Machine-learning estimates, not calculations

1. LaYO3(001)/Pb2OClF(001): ML-r2SCAN+rVV10 interfacial work of separation 0.95 J m-2
2. TbZn(111)/NbPd3(101): ML-r2SCAN+rVV10 interfacial work of separation 3.84 J m-2
3. film of Ca(111) on MgCO3(10−14) (calcite type): ML-r2SCAN+rVV10 (remark: this method failed a lab check: a work of adhesion's change between two substrates) interfacial work of separation 0.59 J m-2
4. C2/m NbAs2(001) on P4/mbm Nb3B2(110): ML-r2SCAN+rVV10 interfacial work of separation 3.87 J m-2
5. TaB2(10-11)/NiB(010): ML-r2SCAN+rVV10 interfacial work of separation 3.17 J m-2
6. Fm-3m Co2MnAl(111) on Fddd RuGa2(001): ML-r2SCAN+rVV10 (remark: this method failed a lab check: work of separation) interfacial work of separation 3.64 J m-2
7. MnAs(10-10)/A15 W(100): ML-r2SCAN+rVV10 interfacial work of separation 3.15 J m-2
8. Pt3Sn(111) on NbN(110) (rock salt structure): ML-r2SCAN+rVV10 (remark: this method has passed no lab check, and failed one on pairs that react) interfacial work of separation 3.27 J m-2
9. film of Au(111) on Ga2O3(0001) (corundum structure): ML-r2SCAN+rVV10 (remark: this method failed a lab check: a work of adhesion's change between two substrates) interfacial work of separation 0.84 J m-2
10. rhombohedral LaAlO3(01-12)/BaSe3(001): ML-r2SCAN+rVV10 interfacial work of separation 0.9 J m-2
11. Hf2Ge(101)/Ba2ZnN2(110): ML-r2SCAN+rVV10 (remark: this method failed a lab check: work of separation) interfacial work of separation 1.97 J m-2
12. CdAs2O6(10-12)/KAlF4(001): ML-r2SCAN+rVV10 interfacial work of separation 0.35 J m-2
13. Sr3SnO(100)/ZrSi(111): ML-r2SCAN+rVV10 interfacial work of separation 1.4 J m-2
14. Mo3B2(100)/Mo3Ga(100): ML-r2SCAN+rVV10 interfacial work of separation 5.23 J m-2
15. V2C(111)/ZrNi3(10-10): ML-r2SCAN+rVV10 interfacial work of separation 4.26 J m-2
16. ZrSi2(010)/Ni2B(211): ML-r2SCAN+rVV10 interfacial work of separation 4.03 J m-2
17. NbP(001)/Zr9S2(001): ML-r2SCAN+rVV10 interfacial work of separation 4.16 J m-2
18. BaAg2(121)/SnSe(100) (Pnma): ML-r2SCAN+rVV10 (remark: this method failed a lab check: work of separation) interfacial work of separation 0.9 J m-2
19. Ir2Si(010)/Nb2GaC(0001): ML-r2SCAN+rVV10 interfacial work of separation 5.83 J m-2
20. MgCu2(111)/Pb(100): ML-r2SCAN+rVV10 interfacial work of separation 1.77 J m-2
21. AlInAs2(001) [zincblende (100)]/CrN(100): ML-r2SCAN+rVV10 interfacial work of separation 1.08 J m-2
22. ScSe(100)/WN(0001): ML-r2SCAN+rVV10 interfacial work of separation 4.02 J m-2
23. BeSe(110)/Ag2O3(010): ML-r2SCAN+rVV10 interfacial work of separation 3.23 J m-2
24. P4/nmm BaZrN2(001) on F-43m LiAlGe(110): ML-r2SCAN+rVV10 interfacial work of separation 0.86 J m-2